Predictions of a model fitted to DFT for possibly hypothetical materials

formula; space group; system; method; remark; result
triclinic Ca16MoSi7O32; P1; -; ML-r2SCAN0; -; ΔHf -3.28 eV per atom
Sn; Fd-3m; dilute V solute; ML-r2SCAN meta-GGA; -; dissolution energy from the elemental solute 1.76 eV
rhombohedral Al2O3(0001)/matlockite-type CaHBr(001) interface; -; -; ML-r2SCAN+rVV10; this method failed a lab check; interface separation energy 0.38 J/m²
orthorhombic NaAgMgF4; Imma; -; ML-r2SCAN meta-GGA; without LO-TO splitting; highest Γ-point phonon frequency 487 1/cm
orthorhombic Pd3Au2Al; Cmmm; -; ML-r2SCAN meta-GGA; -; compression modulus 169 GPa
orthorhombic TlCrS3; Pnma; -; ML-HSE06 hybrid DFT; -; predicted E_gap 0.98 eV
amorphous ZrSnHfOx (Zr:Sn:Hf = 71:19:10); -; -; ML-r2SCAN+rVV10; a learned potential made the glass; mass density 6.11 g/cm3
tetragonal TiAl3(101)/rhombohedral ScAlCO(01-12) interface; -; -; ML-r2SCAN+rVV10; this method failed a lab check; interface separation energy 1.91 J/m²
Zn(0001) bonded to shcherbinaite-structured V2O5(001); -; -; ML-r2SCAN+rVV10 with HSE06 band edges; -; Schottky barrier Φn 0.53 eV
PdSn on an AlSb(110) substrate; -; -; ML-r2SCAN meta-GGA; -; interface energy E_int 0.47 J/m²
rhombohedral GaO; R3m; -; ML-r2SCAN+rVV10; -; me* 0.256 m_0
tetragonal YNb2Ga2; I4/mmm; -; ML-r2SCAN meta-GGA; -; elastic shear modulus 46.8 GPa
amorphous B49Si40Cu11 oxynitride with 46% N; -; -; ML-r2SCAN+rVV10; a learned potential made the glass; E-modulus 96 GPa
(001)-oriented triclinic KAuI2N2O12 surface; P-1; -; ML-r2SCAN meta-GGA; -; ionisation energy 7.39 eV
trigonal HfSe2(0001)/tetragonal AlInP2(100) [zincblende (110)] junction; -; -; ML-r2SCAN+rVV10 with HSE06 band edges; -; valence band offset ΔEv (positive if lower in AlInP2) -0.07 eV
(101)-oriented tetragonal Ba2ScInGeO3 surface; P4/nmm; -; ML-r2SCAN meta-GGA; -; vacuum work function 2.63 eV